Machine-learning estimates, not calculations

| Compound | Theory | Remark | Work of separation [J/m^2] |
|---|---|---|---|
| andalusite-structured Al2SiO5(101)–Au(001) interface | ML-r2SCAN+rVV10 | this method failed a lab check: a work of adhesion's change between two substrates | 0.64 |
| Pmn21 Cu3PSe4(010) on C2/c MgGeO3(11-1) | ML-r2SCAN+rVV10 | - | 0.71 |
| Fm-3m LiI(100) on F-43m GaSb(100) | ML-r2SCAN+rVV10 | - | 0.44 |
| PbS(110) on a BaSnO3(100) substrate | ML-r2SCAN+rVV10 | - | 1.11 |
| P63/mmc Hf2S(0001) on Pm-3m BaZrO3(100) | ML-r2SCAN+rVV10 | this method failed a lab check: work of separation | 2.15 |
| ScB12(111) on a ZrW2(111) substrate | ML-r2SCAN+rVV10 | - | 7.47 |
| Zr5Te4(110) on a FePt(100) substrate | ML-r2SCAN+rVV10 | - | 2.31 |
| I4/mcm W5Si3(100) on Pca21 HfO2(100) | ML-r2SCAN+rVV10 | this method failed a lab check: work of separation | 1.85 |
| P21/m In6S7(100) on P4/nmm LaCuOSe(100) | ML-r2SCAN+rVV10 | - | 1.14 |
| R-3m CuCrO2(1-102) on Fm-3m BaF2(110) | ML-r2SCAN+rVV10 | - | 0.83 |
| Ru(0001) on a Th2N2Te(101) substrate | ML-r2SCAN+rVV10 | this method failed a lab check: work of separation | 1.47 |
| P63/mmc AuSn(10-10) on R-3m KSmS2(10-14) | ML-r2SCAN+rVV10 | this method failed a lab check: work of separation | 0.67 |